Machine-learning estimates, not calculations

Compound & Method & Remark & Ideal work of separation (W$_{sep}$) [J/m²] \\
\hline
VNi$_{3}$(001) (I4/mmm) deposited on PbS(100) (Fm$\bar{3}$m) & ML-estimated r²SCAN+rVV10 & this method failed a lab check: work of separation & 2.33 \\
Hf$_{3}$Al$_{3}$C$_{5}$(0001) (P6$_{3}$/mmc) deposited on In(101) (I4/mmm) & ML-estimated r²SCAN+rVV10 & - & 2.02 \\
CdBr$_{2}$(0001) (P6$_{3}$mc) [4H polytype] deposited on TeO$_{2}$(110) (P4$_{1}$2$_{1}$2) & ML-estimated r²SCAN+rVV10 & - & 0.18 \\
TaN(11$\bar{2}$0) (P$\bar{6}$2m) deposited on Sr$_{2}$Nb$_{5}$O$_{9}$(001) (P4/mmm) & ML-estimated r²SCAN+rVV10 & - & 2.15 \\
Hf$_{5}$Ge$_{3}$(10$\bar{1}$0) (P6$_{3}$/mcm) deposited on SnS$_{2}$(0001) (P$\bar{3}$m1) & ML-estimated r²SCAN+rVV10 & this method failed a lab check: work of separation & 3.54 \\
Im-3m Ta(110) on P63/mmc Sr(0001) & ML-estimated r²SCAN+rVV10 & - & 1.94 \\
Ta$_{5}$N$_{6}$(0001) (P6$_{3}$/mcm) deposited on Mg$_{4}$Ta$_{2}$O$_{9}$(0001) (P$\bar{3}$c1) & ML-estimated r²SCAN+rVV10 & this method failed a lab check: work of separation & 3.83 \\
FeNi(001) (P4/mmm) deposited on CoB(001) (Pnma) & ML-estimated r²SCAN+rVV10 & - & 4.67 \\
TmTl(111) (Pm$\bar{3}$m) deposited on V$_{2}$GaC(0001) (P6$_{3}$/mmc) & ML-estimated r²SCAN+rVV10 & - & 2.97 \\
B$_{13}$C$_{2}$(01$\bar{1}$2) (R$\bar{3}$m) deposited on ZrO$_{2}$(110) (Fm$\bar{3}$m) & ML-estimated r²SCAN+rVV10 & this method failed a lab check: work of separation & 3.16 \\
BaTiO$_{3}$(11$\bar{2}$0) (R3m) deposited on AgLaOS(001) (P4/nmm) & ML-estimated r²SCAN+rVV10 & - & 0.74 \\
Ir$_{3}$Si(001) (I4/mcm) deposited on PtCoO$_{2}$(0001) (R$\bar{3}$m) & ML-estimated r²SCAN+rVV10 & - & 5.76 \\
PtTe(0001) (R$\bar{3}$m) deposited on CaSnF$_{6}$(01$\bar{1}$2) (R$\bar{3}$) & ML-estimated r²SCAN+rVV10 & this method failed a lab check: work of separation & 0.16 \\
PdSb$_{2}$(110) (Pa$\bar{3}$) deposited on MoTe$_{2}$(001) (P2$_{1}$/m) & ML-estimated r²SCAN+rVV10 & - & 0.65 \\
RuAl(100) (Pm$\bar{3}$m) deposited on Hf$_{2}$S(10$\bar{1}$2) (P6$_{3}$/mmc) & ML-estimated r²SCAN+rVV10 & - & 5.31 \\
P-6m2 WN(0001) on R-3 BiI3(01-12) & ML-estimated r²SCAN+rVV10 & this method failed a lab check: work of separation & 1.43 \\